Q: What does ML-r2SCAN meta-GGA give for Ba₆La₂Ag₄Au₃ [C2/m]?
A: The formation energy from the elements is -0.42 eV per atom.

Q: What does ML-r2SCAN meta-GGA give for a dilute Ag solute in Hf [P63/mmc]?
A: The solution energy relative to the elemental solute is 0.45 eV.

Task: estimate the ML-r2SCAN meta-GGA result for Sm(TeO₃)Cl [Pnma] (remark: without LO-TO splitting).
Answer: highest Γ-point phonon frequency 830 cm⁻¹

Q: What does ML-r2SCAN+rVV10 give for Li₆Al₄Zn₅Sn₃ [P1̄]?
A: The shear modulus is 34.9 GPa.

Q: What does ML-r2SCAN+rVV10 give for a film of Nd₂O₃(0001) on MnPt(101) (remark: this method failed a lab check)?
A: The work of interfacial separation is 1.65 J/m^2.

Q: What does ML-RPBE give for the (112) Ca₅CrSb₂ surface [I4/mcm]?
A: The Ead of N using RPBE is -1.20 eV.

Task: estimate the ML-r2SCAN+rVV10 result for Cs₈Na₂In₂OS₇ [P1].
Answer: conduction-band effective mass 0.39 m0

Task: estimate the ML-HSE06 hybrid DFT result for Hg₂GaTe₃Br [Pc].
Answer: estimated VBM–CBM gap 1.63 eV